Estimated by a model fitted to DFT

Pnnm Pd2B(101) on R-3 CaPtF6(01-12) by ML-predicted r²SCAN+rVV10 (remark: this method failed a lab check: work of separation) → interfacial work of separation 0.7 J m-2
AgGaS2(101) (I-42d) covered by NdSe(100) (Fm-3m) by ML-predicted r²SCAN+rVV10 (remark: this method failed a lab check: work of separation) → interfacial work of separation 1.28 J m-2
P42/mnm RuO2(101) on I-42d AgGaSe2(101) by ML-predicted r²SCAN+rVV10 (remark: this method failed a lab check: work of separation) → interfacial work of separation 0.79 J m-2
ZnS(110) (F-43m) covered by NaMgF3(001) (Pnma) by ML-predicted r²SCAN+rVV10 → interfacial work of separation 0.76 J m-2
Pm-3m BaZrO3(110) on P4/nmm AcOCl(001) by ML-predicted r²SCAN+rVV10 → interfacial work of separation 1.1 J m-2
Pt(100) (Fm-3m) covered by RuAl(110) (Pm-3m) by ML-predicted r²SCAN+rVV10 → interfacial work of separation 4.71 J m-2
Rb2HgO2(001) (I4/mmm) covered by HfO2(001) (P42/nmc) by ML-predicted r²SCAN+rVV10 → interfacial work of separation 0.29 J m-2
Fm-3m InTe(111) on F-43m ZnS(110) by ML-predicted r²SCAN+rVV10 (remark: this method failed a lab check: work of separation) → interfacial work of separation 0.5 J m-2
RbLaO2(0001) (R-3m) covered by PdCoO2(01-12) (R-3m) by ML-predicted r²SCAN+rVV10 (remark: this method failed a lab check: work of separation) → interfacial work of separation 0.57 J m-2
Nb3B4(001) (Immm) covered by Al(100) (Fm-3m) by ML-predicted r²SCAN+rVV10 → interfacial work of separation 3.93 J m-2
AuSn(10-11) (P63/mmc) covered by TiSe2(0001) (P-3m1) by ML-predicted r²SCAN+rVV10 → interfacial work of separation 0.7 J m-2
RuS2(100) (Pa-3) covered by ZnAl2O4(100) (Fd-3m) by ML-predicted r²SCAN+rVV10 → interfacial work of separation 1.77 J m-2
YGe(001) (Cmcm) covered by FeCo(110) (Pm-3m) by ML-predicted r²SCAN+rVV10 → interfacial work of separation 2.62 J m-2
Zr(0001) on YB-ended YB2(11−21) (aluminium diboride structure) by ML-predicted r²SCAN+rVV10 (remark: this method has passed no lab check, and failed one on pairs that react) → interfacial work of separation 3.47 J m-2
SnO(001) (P4/nmm) covered by K2S(111) (Fm-3m) by ML-predicted r²SCAN+rVV10 → interfacial work of separation 0.18 J m-2
Sr(001) on BN(0001) (layered boron nitride structure) by ML-predicted r²SCAN+rVV10 (remark: this method failed its lab check) → interfacial work of separation 0.26 J m-2